Surrogate-model predictions

ML-estimated r²SCAN+rVV10 predicts that Pnma Ir2Si(010) on Fm-3m CaF2(110) (remark: this method failed a lab check: work of separation) has a work of interfacial separation of 0.49 J/m2.

ML-estimated r²SCAN+rVV10 gives an I4/mmm In(101)/Fm-3m LaS(100) stack a work of interfacial separation of 1.2 J/m2.

ML-estimated r²SCAN+rVV10 predicts that a Pm-3m SrTl(100)/F-43m CdSe(100) stack (remark: this method failed a lab check: work of separation) has a work of interfacial separation of 1.91 J/m2.

ML-estimated r²SCAN+rVV10 gives a P63/mcm Hf5Al3N(0001)/P-3m1 Ta2C(0001) stack a work of interfacial separation of 4.74 J/m2.

ML-estimated r²SCAN+rVV10 gives a K(110)/CaO(110) stack (remark: this method failed a lab check: a work of adhesion's change between two substrates) a work of separation (WoS) of 0.63 J/m2.

ML-estimated r²SCAN+rVV10 predicts that a Cc Cu2GeS3(010)/Cc Ga2Se3(010) stack has a work of interfacial separation of 1.11 J/m2.

ML-estimated r²SCAN+rVV10 gives a Pn-3m Cu2O(110)/Pnma SnS(100) stack a work of interfacial separation of 1.16 J/m2.

ML-estimated r²SCAN+rVV10 predicts that a P-3c1 Mg4Nb2O9(0001)/Pnma GdAlO3(110) stack has a work of interfacial separation of 2.09 J/m2.

ML-estimated r²SCAN+rVV10 predicts that Pm-3m TbMg(110) on I41/amd In2S3(001) (remark: this method failed a lab check: work of separation) has a work of interfacial separation of 2.16 J/m2.

ML-estimated r²SCAN+rVV10 gives a Cd(0001)/Si2N2O(010) stack (remark: this method failed its lab check) a work of separation (WoS) of 0.94 J/m2.

ML-estimated r²SCAN+rVV10 predicts that a Pm-3m TmTl(111)/P42/mnm RuO2(110) stack has a work of interfacial separation of 4.17 J/m2.

ML-estimated r²SCAN+rVV10 predicts that a Fm-3m Ni(110)/P63/mmc Zn(0001) stack has a work of interfacial separation of 3.6 J/m2.